These notes report only estimates from a machine-learned model of what the named methods would give, not calculations or measurements. Some random noise has been added.

Going by ML-predicted HSE06, the binding energy (positive if they attract) (between neutral defects) for the niobium-palladium pair (Nbᵢ–Pd_Zn) in B4 zinc monoxide should be about 4.6 eV.
For the $\mathrm{Be_{Mg}}$-$\mathrm{H_{O}}$ associate in MgO, the binding energy (energy cost of separating the pair) for neutral defects expected from ML-predicted HSE06 is 0.8 eV.
The binding energy (neutral pair from neutral constituents, positive means attraction) that ML-predicted HSE06 assigns to the vacancy-Bi pair (V(O)–Bi(O)) in magnesium oxide is 3.9 eV.
Applied to the palladium–gold complex (Pd_i–Au_Ca) in CaF2 (Fm-3m, cubic), ML-predicted HSE06 gives the association energy for neutral defects (> 0 is attractive) as 7.4 eV.
For Sb on Al's site next to interstitial Pt in theta-Al2O3 (C2/m), ML-predicted HSE06 gives the pair binding energy (neutral defects, positive if bound) as 1.9 eV.
Method: ML-predicted HSE06; property: pair binding energy (neutral pair from neutral constituents, isolated defects minus complex); structure: Zn at the La position next to Au at the La position in hexagonal lanthanum sesquioxide; value: 0.3 eV.
The ML-predicted HSE06 prediction for the E<sub>b</sub> (energy released on pairing) for neutral pair from neutral constituents of the Pd-Cl pair (Pd<sub>i</sub>–Cl<sub>P</sub>) in zinc-blende gallium phosphide (F-43m, no. 216) is 1.1 eV.
According to ML-predicted HSE06, the Eb (positive if bound) for neutral defects for Br on O's site next to interstitial Cu in β-Ga2O3 (C2/m) equals -0.6 eV.
The entry for the complex formed by In substituting for Y and an interstitial N atom in cubic Y2O3 records the ML-predicted HSE06 binding energy of the complex (neutral defects, energy released on pairing) as 0.77 eV.
We consider the Sc–Ca complex (Sc_N–Ca_Si) in sinoite (disilicon dinitride oxide), for which the ML-predicted HSE06 binding energy (positive if they attract) (between neutral defects) is 4.7 eV.
The ML-predicted HSE06 prediction for the complex binding energy (neutral pair from neutral constituents, positive means attraction) of the vacancy–As complex (VZr–AsHf) in ordered Hf0.5Zr0.5O2 (Pc, ordered alloy structure) is 4.1 eV.
In the case of the (Au(i)–C(S)) defect complex in cubic ZnS, the complex binding energy (energy cost of separating the pair) for neutral pair from neutral constituents from ML-predicted HSE06 is about 2.2 eV.
System: a carbon–bromine defect pair (CMg–BrO) in MgO; functional: ML-predicted HSE06; binding energy (positive if they attract) (between neutral defects): 1.8 eV.
Within the ML-predicted HSE06 approximation, the binding energy (positive if they attract) (between neutral defects) for a Co–B defect pair (Co_i–B_Sc) in cubic scandium oxide takes the value 2.80 eV.
If you need the complex binding energy for neutral defects (positive means attraction) for a Se dopant on a N site complexed with Cl in an interstitial position in BN (boron nitride) (F-43m, #216), ML-predicted HSE06 gives 3.9 eV.
The complex binding energy (neutral defects, energy released on pairing) obtained with ML-predicted HSE06 for Ni on Zn's site next to interstitial Ti in wurtzite ZnO (P63mc) is 3.76 eV.
ML-predicted HSE06 pair binding energy (energy cost of separating the pair) for neutral defects for a vacancy of W next to interstitial Li in 2H-WS2 (P63/mmc): about 1.9 eV.
